Values estimated by a neural network for materials that may not exist:

GeV2S5 (I-4m2) by ML-DFT (r2SCAN) → electronic polarisability 27 Å³ per formula unit